# Predictions of a model fitted to DFT for known or invented materials (not calculations)

| Crystal | Space group | Case | Theory | γ_surf [J/m²] |
|---|---|---|---|---|
| GaP | F-43m | (100) surface | ML-r2SCAN meta-GGA | 1.28 |
| rhodium (Rh) | No. 62 | (001)-oriented surface | ML-r²SCAN+rVV10 | 2.85 |